Rough figures, taken from calculations and perturbed at random

approximate hybrid DFT (HSE06) gives O incorporated on the P sublattice (O(P)) in InP (remark: at or just beyond a band edge in HSE06) a trap level Et − Ev (0/−) of 1.25 eV.
approximate hybrid DFT (HSE06) predicts that a pair made of Sc incorporated on the Hf sublattice and Si incorporated on the Hf sublattice (Sc(Hf)–Si(Hf)) in monoclinic HfO₂ (remark: the host may rearrange around Sc_Hf–Si_Hf(+1)) has a trap level Et − Ev (2+/+) of 0.3 eV.
approximate hybrid DFT (HSE06) predicts that a pair made of a B-on-N antisite defect and a missing N atom (B(N)–V(N)) in h-BN (remark: B_N–v_N(-1) has rearranged away from the named sites) has a trap level Et − Ev (0/−) of 3.2 eV.
approximate hybrid DFT (HSE06) gives Mg on Al's site next to N on O's site in θ-Al2O3 (C2/m) (remark: Mg_Al–N_O(+3) has rearranged away from the named sites; the host may rearrange around Mg_Al–N_O(+3)) a trap depth Ec − Et (3+/2+) of 6.27 eV.
approximate hybrid DFT (HSE06) predicts that a pair made of La incorporated on the Zr sublattice and N incorporated on the O sublattice (La(Zr)–N(O)) in monoclinic ZrO₂ (P2₁/c, #14) has a pair binding energy (neutral pair from neutral constituents, isolated defects minus complex) of 1.66 eV.
approximate hybrid DFT (HSE06) gives F on O's site next to La on Hf's site in HfZrO4 (Pc) (an ordered alloy) a pair binding energy ((F(O)–La(Hf))⁻ formed from F(O)⁰ + La(Hf)⁻, isolated defects minus complex) of 0.6 eV.
approximate hybrid DFT (HSE06) gives a pair made of S incorporated on the C sublattice and a C interstitial (S(C)–Cᵢ) in 4H-SiC (remark: S_C–C_i(0) has rearranged away from the named sites) a trap level Et − Ev (+/0) of 0.88 eV.
approximate hybrid DFT (HSE06) gives a pair made of N incorporated on the As sublattice and a H interstitial (N(As)–Hᵢ) in GaAs a pair binding energy (neutral pair from neutral constituents, isolated defects minus complex) of 1.16 eV.
approximate hybrid DFT (HSE06) gives Al on Si's site next to interstitial H in α-quartz SiO2 (P3221) a pair binding energy (neutral pair from neutral constituents, isolated defects minus complex) of 5.78 eV.
approximate hybrid DFT (HSE06) predicts that a pair made of Ca incorporated on the Ga sublattice and Zn incorporated on the Ga sublattice (Ca(Ga)–Zn(Ga)) in beta-Ga₂O₃ (C2/m, #12) (remark: the host may rearrange around Ca_Ga–Zn_Ga(+1)) has a pair binding energy ((Ca(Ga)–Zn(Ga))⁺ formed from Ca(Ga)⁰ + Zn(Ga)⁺, isolated defects minus complex) of 0.26 eV.
approximate hybrid DFT (HSE06) predicts that the NV center (N(C)–V(C)) in C (Fd-3m, #227) has a trap level Et − Ev (0/−) of 2.09 eV.
approximate hybrid DFT (HSE06) predicts that a pair made of an Al substitutional and a C substitutional (Al(Si)–C(Si)) in Si has a pair binding energy (n-type limit, EF = Ec, isolated defects minus complex) of 0.43 eV.
approximate DFT (r2SCAN) gives interstitial Ru diffusion in GaN (q = +2) (remark: At the highest saddle the closed shell isn't the lowest electronic state; If the spin changes on the way, to 2 unpaired electrons, the barrier in r2SCAN could be as low as 2.25 eV; If the spin changes on the way, to 2 unpaired electrons, the barrier in HSE06 could be as low as 2.46 eV) a barrier to migration along the (0 0 1) plane of 2.14 eV.
approximate hybrid DFT (HSE06) gives Hf on Al's site next to N on O's site in rhombohedral LaAlO3 (R-3c) a pair binding energy (neutral pair from neutral constituents, isolated defects minus complex) of 3.83 eV.